# Surrogate-model predictions for known or invented materials

LaMoSbO6 (Pnna) was studied in ML-r²SCAN, where its high-frequency dielectric constant ε∞ (r2SCAN) equals 4.4.
Ta2FeSn2Rh2O11 (I41md) was studied in ML-HSE06, on the structure from r2SCAN+U, where its high-frequency dielectric constant equals 5.9.
Within ML-r2SCAN and HSE06, Ag(AsH6)H (Imma) is found to have a high-frequency dielectric constant of 3.4.
the rubidium titanium molybdenum oxide Rb2TiMo3O12 (C2) was studied in ML-r²SCAN, where its high-frequency dielectric constant ε∞ (r2SCAN) equals 3.3.
the gold gallium sulfide AuGaS2 (Cc) was studied in ML-r²SCAN, where its high-frequency dielectric constant equals 6.8.
Within ML-r2SCAN and r2SCAN+rVV10, C4H24B2MgN4 (P21212) is found to have a high-frequency dielectric constant of 2.4.
Rb2K3PuO6 (C2/m) was studied in ML-r2SCAN+U and HSE06, where its high-frequency dielectric constant equals 3.1.
Cs2RbAl3Si3 (P63/mcm) was studied in ML-HSE, where its high-frequency dielectric constant equals 11.